These calculated values have been blurred a little, so none is exact.

The short answer is that the approximate HSE06 hybrid DFT binding energy (positive if they attract) (between neutral defects) for an Y–Al defect pair (YGe–AlGe) in alpha-quartz germanium oxide (remark: Al_Ge–Y_Ge can rearrange into a lower defect; Y_Ge can rearrange into a lower defect) is about 1.83 eV.
For a Co–Ge defect pair (Coᵢ–Ge_Si) in c-elemental silicon, we find the approximate HSE06 hybrid DFT binding energy (positive if they attract) (between neutral defects) to be -0.15 eV.
The approximate HSE06 hybrid DFT value of the binding energy (positive if they attract) (between neutral defects) for a H–Al defect pair (Hᵢ–Al_Si) in hafnon (hafnium orthosilicate) is 6.3 eV.
The approximate HSE06 hybrid DFT prediction for the binding energy (positive if they attract) (between neutral defects) of Li on Zn's site next to Li on Zn's site in zinc-blende ZnSe (F-43m) is 0.68 eV.
As for a Li–Al defect pair (LiZn–AlZn) in cubic zinc(II) selenide, the binding energy (positive if they attract) (between neutral defects) with approximate HSE06 hybrid DFT comes out at 2.44 eV.
